Please note that all values here are machine-learned estimates of the indicated method's results, not actual calculations or measurements. Some random noise has been added.

[ML-r2SCAN+rVV10] The relaxed film-substrate work of separation for the interface between Sn(100) and rock salt-type ZrN(110) containing H at a coverage of 0.90 ML (remark: this method has passed no lab check, and failed one on pairs that react) is about 0.7 J/m2.
We consider the B_i defect sitting between the Pt3In film and the Si(110) surface (remark: an idealized interface), for which the ML-r2SCAN dopant segregation energy (best interface site relative to the semiconductor interior, negative if the interface is preferred) is about -2.8 eV.
System: the 1NN complex of an extra Pt atom between lattice sites with the B interstitial in 3C-SiC (remark: all defects neutral); functional: ML-HSE06; defect-defect binding energy: 2.6 eV.
This section concerns a complex of substitutional Br on the O site and one Y atom in place of a host Al atom at nearest-neighbour separation in Al2O3 (R-3c), whose binding energy (drop in energy from two distant neutral defects to one neutral pair) in ML-HSE06 is 0.6 eV.
According to ML-r2SCAN, the segregation energy (best interface site versus semiconductor bulk, negative values favour pile-up) for an extra Ru atom between lattice sites at the interface between PtGe (MnP type) and Si(111) (remark: an idealized interface) equals -2.0 eV.
Result for the Zr interstitial as a nearest neighbour of the Be-on-Sn substitution in SnO (P4/nmm), ML-HSE06 level, neutral binding energy (referenced to the two isolated neutral defects, positive if pairing is favoured): 1.3 eV.
In the case of a defect pair in rutile GeO2 with an interstitial Au atom next to P on the Ge sublattice, the defect-pair binding energy (all species neutral, positive for attraction) from ML-HSE06 is about 2.4 eV.
Q: What is the ML-HSE06 neutral-pair binding energy for an interstitial Mo atom and a single Br atom replacing O on neighbouring sites in ZnO? A: -0.51 eV.
Density functional theory with ML-r2SCAN puts the segregation energy per dopant atom for a substitutional Mg atom in the interfacial region of PdCu3/Si(111) (remark: an idealized interface) at about -2.9 eV.
In the ML-HSE06 description of a pair of adjacent defects in Ge (Fd-3m) comprising a single H interstitial and Si substituting for Ge, the binding energy (energy released when two neutral defects form a neutral pair) is 0.24 eV.
Here the segregation energy per atom (most stable interface position minus a position inside the semiconductor) for an interstitial Na atom at the boundary between Si(111) and a film of CoSi2 (remark: an idealized interface) is given by ML-r2SCAN as about -0.99 eV.
Note that the ML-r2SCAN minimum segregation energy (interface minus semiconductor interior, at the most favourable site) for an interstitial Cr atom located at the Si(110)/Au boundary (remark: an idealized interface) is -1.1 eV.
Note on a pair of adjacent defects in CeO2 comprising Cu at an interstitial site and an interstitial Pd atom: binding energy (cost of moving the two defects far apart, all species neutral) with ML-HSE06 is 0.9 eV.
Here the segregation energy (final minus initial energy as the dopant leaves the semiconductor interior for the best interface site) for an interstitial Ni atom at the Bi/Si(111) interface (remark: an idealized interface) is given by ML-r2SCAN as -1.03 eV.
For reference, the ML-HSE06 neutral binding energy (referenced to the two isolated neutral defects, positive if pairing is favoured) for the Re_Ga substitutional defect with a single P vacancy as its nearest neighbour in GaP is 1.0 eV.
